Estimates, from a fitted model

Columns: ML-estimated Debye temperature [K]; ML-estimated volume per atom [Å³]; ML-estimated highest optical phonon frequency [cm⁻¹]
AgCuTmEuS$_4$ | 235 20.9 319
Lu$_3$Eu$_2$Si$_5$ | 296 22.0 346
IrErC$_2$ | 350 12.86 1083
YPr | 179 33.5 130
PtTi$_3$C$_2$ | 507 12.24 670
TbFeGa3 (I4mm) | 322 17.29 272
RhCaSb$_5$ | 232 25.9 215
Tl$_3$Ca$_5$ | 179 32.1 175